Estimates, from a fitted model

compound | ML-estimated lattice constant c [Å]
ZnCd2As2 (space group P-3m1), 10.2
NdPb2BrO4 (space group P4/mmm), 9.4
Sr$_3$Nb$_2$NiO$_9$ (space group No. 164), 6.5
SrMgBi$_2$ (space group No. 139), 14.8
NdCr$_3$(AsO$_3$)$_4$ (space group No. 155), 12.5
RuIn$_{2.8}$Zn$_{0.2}$ (space group No. 136), 7.6
Rh$_2$O$_9$F$_6$ (space group No. 88), 7.7
B$_4$ClI$_3$O$_4$ (space group No. 129), 7.2